Formula; Space group; System; Theory; Result
Ca4PtF10; R-3m, No. 166; -; ML-r²SCAN+U; predicted E_gap 2.6 eV
MnZn3Se4; P-43m, No. 215; 300 K; ML-r²SCAN+rVV10; κ_L (isotopically pure) 13 W m⁻¹ K⁻¹